Task: estimate the ML-r2SCAN+rVV10 result for the interface between AgMg(110) and ReB$_{2}$(11$\bar{2}$0) (remark: this method failed a lab check).
Answer: interface separation energy 3.1 J/m^2

Q: What does ML-r2SCAN+rVV10 give for the interface between Bi(0001) and Hf-terminated SrHfO$_{3}$(101) (remark: this method failed a lab check)?
A: The interface separation energy is 0.5 J/m^2.

Q: What does ML-r2SCAN+rVV10 give for Al(001) on KBr(110) (rock salt structure) (remark: this method failed a lab check)?
A: The interface separation energy is 0.3 J/m^2.

Q: What does ML-r2SCAN+rVV10 give for the interface between Os(0001) and Ti-terminated Ti$_{2}$AlC(0001) (remark: this method failed a lab check)?
A: The interface separation energy is 6.1 J/m^2.

Q: What does ML-r2SCAN+rVV10 give for the interface between Sb(0001) and WO$_{3}$(001) (remark: this method failed a lab check)?
A: The interface separation energy is 0.4 J/m^2.

Q: What does ML-r2SCAN+rVV10 give for the interface between Ba(110) and TiB(210) (remark: this method failed a lab check)?
A: The interface separation energy is 1.8 J/m^2.

Q: What does ML-r2SCAN+rVV10 give for Pb(111) on C-ended WC(0001) (tungsten carbide structure) (remark: this method failed a lab check)?
A: The interface separation energy is 2.3 J/m^2.

Q: What does ML-r2SCAN+rVV10 give for the interface between Ti(0001) and MoB(110) (remark: this method failed a lab check)?
A: The interface separation energy is 5.0 J/m^2.

Task: estimate the ML-r2SCAN+rVV10 result for the interface between CuZn(110) and Pt$_{2}$Si(101) (remark: this method failed a lab check).
Answer: interface separation energy 2.7 J/m^2

Task: estimate the ML-r2SCAN+rVV10 result for the interface between Co(0001) and α-cristobalite-type SiO$_{2}$(101) (remark: this method failed a lab check).
Answer: interface separation energy 0.3 J/m^2

Q: What does ML-r2SCAN+rVV10 give for the interface between Fe(110) and Ta-terminated Ta$_{2}$N(0001) (remark: this method failed a lab check)?
A: The interface separation energy is 5.5 J/m^2.

Task: estimate the ML-r2SCAN+rVV10 result for the interface between Na(110) and WC-terminated W$_{2}$C(110) (remark: this method failed a lab check).
Answer: interface separation energy 1.6 J/m^2

Task: estimate the ML-r2SCAN+rVV10 result for the interface between RuAl(110) and TiSi-terminated Ti$_{5}$Si$_{3}$(0001) (remark: this method failed a lab check).
Answer: interface separation energy 4.0 J/m^2

Q: What does ML-r2SCAN+rVV10 give for the interface between Pd(111) and TaSi$_{2}$(0001) (remark: this method failed a lab check)?
A: The interface separation energy is 4.9 J/m^2.

Q: What does ML-r2SCAN+rVV10 give for Pt(001) on ZrSi2(001) (C49 structure) (remark: this method failed a lab check)?
A: The interface separation energy is 5.1 J/m^2.

Task: estimate the ML-r2SCAN+rVV10 result for the interface between Pd(111) and HfC(110) (remark: this method failed a lab check).
Answer: interface separation energy 4.6 J/m^2